ML-r²SCAN gives orthorhombic Ag2 Ga2 Zn1 (Cmc2<sub>1</sub>) a luminous transmittance of a 10 nm thick film of 14.4 %. ML-r²SCAN predicts that orthorhombic Cu8 Pd1 S8 (Imma) has a luminous transmittance of a 10 nm thick film of 58.7 %.